Machine-learning estimates for real and hypothetical materials (not calculations).

MgAgSeF (space group P4/nmm) was studied in ML-r2SCAN, where its n equals 2.37.
Within ML-r2SCAN and r2SCAN+rVV10, tetragonal Ag₈SnGe₆Te₃Se₉ (space group I4̄2m) is found to have a n of 3.74.
rhombohedral GaH₂C₃Cl₄ (space group R3) was studied in ML-HSE06, where its n equals 1.644.
monoclinic Y₅Hf₂AlHO₁₄ (space group Cm) was studied in ML-HSE06, where its n equals 1.96.
tetragonal SrSnAs₂ (space group I4̄2d) was studied in ML-HSEsol, of the electrons alone, at long wavelengths, where its n equals 3.14.
Within ML-r2SCAN and HSE06, SrSnIrO6 (space group P-31c) is found to have a n of 2.22.
LaMgScSnO6 (space group Pc) was studied in ML-r2SCAN+U and HSE06, where its n equals 1.98.
orthorhombic RbBeVO₄ (space group Pna2₁) was studied in ML-HSE06, where its n equals 1.70.
trigonal bismuth arsenate (space group P3₁21) was studied in ML-HSE06, where its n equals 1.94.
MgHg3S4 (space group P-43m) was studied in ML-r2SCAN and r2SCAN+rVV10, where its n equals 2.67.
Within ML-r2SCAN+rVV10 and HSE06, monoclinic C₈H₄ThO₄ (space group P2/c) is found to have a n of 1.85.
Within ML-r2SCAN, RbInAs2O7 (space group P-1) is found to have a n of 1.69.
BaAgLaF6 (space group Pca21) was studied in ML-r2SCAN, where its n equals 1.605.
Li3TlO2 (space group P1) was studied in ML-r2SCAN, where its n equals 2.28.
orthorhombic Na₇Al₃B₂F₂₂ (space group I222) was studied in ML-r2SCAN, where its n equals 1.360.
Within ML-HSE06, monoclinic Ba₂Sr₃CaMg₂Si₄O₁₆ (space group Pm) is found to have a n of 1.73.
trigonal V₂MoSe₄I₂ (space group P3m1) was studied in ML-HSE06, where its n equals 3.23.
monoclinic NaZr₂OsF₁₁ (space group C2/m) was studied in ML-HSE06, where its n equals 1.531.
GeMnFe4O8 (space group F-43m) was studied in ML-r2SCAN+U and HSE06, where its n equals 2.34.
Within ML-HSE06, LaTi2Mn2MoO12 (space group P21/c) is found to have a n of 2.33.
Within ML-r2SCAN and r2SCAN+rVV10, RuBi4Br2 (space group C2/m) is found to have a n of 3.23.
monoclinic SrBiBS₄ (space group C2/m) was studied in ML-HSE06, where its n equals 2.43.
trigonal Fr₇Ca₇GdFeO₁₇ (space group P3̄) was studied in ML-r2SCAN, where its n equals 2.01.
trigonal RaHfV₂O₈ (space group P3̄1m) was studied in ML-HSE06, where its n equals 1.84.